Properties predicted by machine learning for real and hypothetical materials

* cubic Tl$_3$SbS$_4$ (space group P$\bar{4}$3n, No. 218), Tl interstitial migration, ion charge: 1, path: the easiest: ML-r2SCAN on a learned potential's paths migration barrier 0.27 eV